We used a machine-learned model to estimate what the named method would give for every value below; these are not calculations or measurements. Some random noise has been added.

The estimated r²SCAN value of the relaxed interfacial work of separation for a layer of Au (111) on a substrate of C40-structured NbSi2 (11-21) with 12.1 boron atoms per square nanometre sandwiched between them (remark: not checked against measurements) is 1.3 J m⁻².
Turning to K (110) bonded to rhombohedral perovskite-structured LaAlO3 (11-20) with phosphorus at a dose of 1.1e15 cm^-2 in between (remark: this method failed a lab check: a work of adhesion's change between two substrates), the estimated r2SCAN+rVV10 relaxed work of separation (cost per unit area of detaching the film, with the impurity on the more favourable face) amounts to 0.23 J m⁻².
Estimated relaxed work of separation (cost per unit area of detaching the film, with the impurity on the more favourable face) for the Fe (110)/Al-terminated γ-LiAlO2-structured LiAlO2 (101) junction incorporating oxygen at 0.21 monolayer coverage (remark: not checked against measurements) (estimated r²SCAN): 1.7 J m⁻².
The relaxed interfacial work of separation obtained with estimated r2SCAN+rVV10 for an overlayer of CuAu (101) on CuAl2-structured Ta2Si (112) with a sheet density of 1.1e15 chlorine atoms per cm² at the buried interface (remark: this method has passed no lab check, and failed one on pairs that react) is about 0.8 J m⁻².
Method: estimated r²SCAN; property: interfacial work of separation; structure: a layer of Au (001) on a substrate of rock salt-structured NaF (001) with aluminum at a dose of 1.2e15 cm^-2 sandwiched between them (remark: not checked against measurements); value: about 0.3 J m⁻².
Result for the Ru (0001)/SiO2 (101) (α-cristobalite type) interface after the addition of chlorine at a dose of 1.2e15 cm^-2 (remark: this method failed a lab check: a work of adhesion's change between two substrates), estimated r2SCAN+rVV10 level, interfacial work of separation: about 0.36 J m⁻².
The estimated r²SCAN work of separation after relaxation for a layer of Ir (001) on a substrate of bixbyite-structured Y2O3 (110) with a sheet density of 2.5e14 carbon atoms per cm² sandwiched between them (remark: not checked against measurements) is 1.5 J m⁻².
Within the estimated r²SCAN approximation, the relaxed separation energy per unit area for Rh (111) deposited over chlorine impurities at 1.0e15 cm⁻² on rock salt-structured TiN (001) (remark: not checked against measurements) takes the value about 0.65 J m⁻².
The estimated r2SCAN+rVV10 number for the relaxed film-substrate work of separation of Al-terminated 211 MAX-structured Ti2AlN (0001) coated with Ag (001), with 2.2 chlorine atoms per square nanometre at the boundary (remark: this method has passed no lab check, and failed one on pairs that react) is 1.5 J m⁻².
Here the relaxed adhesion energy (work per area to split the interface, minimized over which surface keeps the impurity) for Bi (0001)/Fe2P-structured Pd2Si (0001) with oxygen at an areal density of 4.2 nm^-2 between film and substrate (remark: not checked against measurements) is given by estimated r²SCAN as 0.63 J m⁻².
